Estimates, from a fitted model

# ML-estimated band gap [eV]
KI0.05Cl0.95 7.9
Ge0.58TePb0.42 0.47
K2SnTe2S8 (No. 2) 2.0
MnAg2GeSe4 1.5
Y3AgTiSe7 1.1
Cu2GeCoSe4 1.3
In4Pt4Se7S3 1.3
BaCu2SnTe4 0.8
MgZnSeO 3.3
Sr0.25Ba0.75MgSiO4 6.8
La0.01Y1.99Sn2Se7 (No. 227) 1.0
Tm3Al0.49Ga0.01GeS7 2.5
CsSmSiSe4 2.7
Si0.2Sn0.8Se2 1.5
Bi2ZnS4 1.4
P0.8In0.2RhS 1.2
Eu(BTe2)2 1.3
NaTm0.9Fe0.1O2 (R-3m) 3.7
Mg2.9Cd0.1SbN 1.0
Cr2Co2Se2O3 1.0
Na1.2Y0.65Nb0.35Cl6 3.1
ClDyO4S (No. 12) 6.5
Rb2Ga2TiSe6 1.5
LuSm0.7B0.3O3 5.5